tetragonal Al12Ge3Se8S4 (space group P4/m) by ML-HSEsol → static dielectric constant 7.6
monoclinic CrMnO3 (space group Cc) by ML-r²SCAN+U+rVV10 and HSE06 → static dielectric constant 13.6
triclinic Ga2ZrDyBaSbO10 (space group P-1) by ML-LDA → static dielectric constant 15.8
orthorhombic LiLa2F8 (space group Immm) by ML-r²SCAN and HSE06 → static dielectric constant 13.5
cubic Bi3Li3Sr3Cs3As (space group P213) by ML-r²SCAN and r²SCAN+rVV10 → static dielectric constant 14.3
HAg(NO2)2 (space group P-3m1) by ML-r²SCAN → static dielectric constant 8.2
trigonal WRh2O6 (space group P321) by ML-r²SCAN and r²SCAN+rVV10 → static dielectric constant 23.7
tetragonal Hf2SiGeO8 (space group I-42m) by ML-PBE0 → static dielectric constant 14.5
tetragonal ferric vanadate (FeVO4) (space group I41md) by ML-r²SCAN+U, with HSE06's ε∞ → static dielectric constant 148
triclinic CuSnN2H12O6 (space group P-1) by ML-r²SCAN+rVV10 and HSE06 → static dielectric constant 5.68
triclinic Cd2SrK2O4 (space group P1) by ML-r²SCAN+U, with HSE06's ε∞ → static dielectric constant 10.3
monoclinic Li4O3 (space group Pm) by ML-r²SCAN → static dielectric constant 9.6
Ba2VWO6 (space group Fm-3m) by ML-r²SCAN+U, with HSE06's ε∞ → static dielectric constant 20.3
hexagonal BaNa6S4 (space group P63mc) by ML-r²SCAN and HSE06 → static dielectric constant 8.3
Cu5SrO6 (space group C2/m) by ML-r²SCAN → static dielectric constant 11.8
Rb2LiBO3 (space group C2) by ML-r²SCANh → static dielectric constant 7.6
BaCrNiMoO8 (space group Cm) by ML-r²SCAN → static dielectric constant 11.6
CrFe3Ag6Rh2O12 (space group Cm) by ML-r²SCAN+U, with HSE06's ε∞ → static dielectric constant 11.8
orthorhombic Si3O3N2 (space group Ima2) by ML-r²SCAN → static dielectric constant 5.40
Lu3Sc4Ga6N13 (space group R3) by ML-r²SCAN → static dielectric constant 19.5
triclinic ZnBe2Sr2BaBr12 (space group P-1) by ML-r²SCAN and r²SCAN+rVV10 → static dielectric constant 7.9
Li2BaTe2 (space group I4/mmm) by ML-r²SCAN and r²SCAN+rVV10 → static dielectric constant 13.5
cubic IrBa2O4 (space group F-43m) by ML-r²SCAN → static dielectric constant 18.3
orthorhombic ZnHoNaTe3 (space group Cmcm) by ML-r²SCAN and r²SCAN+rVV10 → static dielectric constant 14.8